Machine-learning estimates for real and hypothetical materials:

Calculations on BaMo2O8Sr (Pbcn) with ML-DFT-HSE06 yield a predicted electronic band gap of 5.63 eV.

Calculations on Cd2O11P2Rb2V2 (R32) with ML-DFT-HSE06 yield a predicted electronic band gap of 3.42 eV.

With ML-DFT-HSE06, we obtain for Ge2O6Pb (Pbcn) a predicted electronic band gap of 2.16 eV.

Calculations on H13NO4Si11 (P-1) with ML-DFT-HSE06 yield a predicted electronic band gap of 3.65 eV.